Estimates, from a fitted model

Table. ML-estimated bulk modulus [GPa].
FeRhO3 (Pnma, no. 62): 218
Co(ClO3)2: 23.1
CuRu2S6 (P42/mnm, no. 136): 130
La3InS3 (C2/m, no. 12): 64
KVTe0.97Se0.03O5: 35.1
La0.96Al0.04Fe4P12: 151
Yb3Sn2Ge3B6Rh20: 214
Pb4Ir2S: 84
GdMoO4: 134
osmium tetrabromide: 13.0
Ce7Pt3: 43.6
RbC3: 23.9
Ti2P3O12: 75
Ge0.78Sn0.22: 69
SN0.85C0.15: 11.4
Al0.34Ga0.66PO4: 37.2
Rb2Mg5P4: 36.5
AlCoO2: 199
RbBaF3: 38.0
Ba0.1SeZn0.9: 58
Ti2GeSi: 136
KSr4Ga3N6: 89
Te2Pd0.8Au0.2 (P-3m1, no. 164): 62
Eu2Mn3Si3O12: 133
VGeSb3: 60
Mn2AgO4: 147
Ca0.98Fe0.02Al0.01Ti0.99O3: 178
CuNdO3 (Pnma, no. 62): 162
Nb1.58Cr1.42 (Fd-3m, no. 227): 207
MgAs2O6: 146
KIn(SiO3)2: 86
CaMg3V4O12: 183